Approximate values from a learned model for possibly hypothetical materials.

Sm2Ru3Sn5 [Ibam] was studied in ML-DFT (r2SCAN), where its plasma energy equals 1.4 eV.